Estimates, from a fitted model

Columns: ML-estimated elastic constant C33 [GPa]; ML-estimated shear modulus [GPa]
molybdenum monocarbide (MoC), 818 240
I₃NiRb (space group P6₃/mmc), 35.6 6.9
C₂CoHgO₆, 116 36
elemental fluorine (F), 11.0 3.5
CsNaMoO4 (space group P63), 47.4 14
Al₉Pt₂Sr, 183 55
YbP₀.₇₅V₀.₂₅O₄, 267 65
zinc dihydride (ZnH₂), 49.0 16
Y₀.₉₅Yb₀.₀₅, 71 24
BaIn₂N₂O₁₂Y₂, 138 38
BrFNi, 37.5 20
Ga₁.₈O₀.₂ (space group P6₃/mmc), 106 28
GdNi2Ge2C, 219 65
europium tantalate (EuTaO₄), 274 75
Ga₂O₂₆S₃Tc₄, 60 24
Zn₀.₀₃₅Nb₀.₀₃₅Al₀.₉₃N₀.₉P₀.₁, 304 100
YbAgTe2, 74 19
Sr3GeO5, 146 44
LaRhSn5, 131 33
In5GeB2, 101 24
B₂Fe₄RuSi, 321 110
BeBr₆Cl₂Cs₂Fe₂, 23.8 7.4
CaH₂S₂, 25.7 12
Nd0.08Tb0.92, 70 21